# Properties predicted by machine learning for known or invented materials

## GeO2 in #43, point defect F_O
ML-DD-RSH-CAM results
remark: further charges may be stable
(1+/0) charge transition level above the VBM: 6.19 eV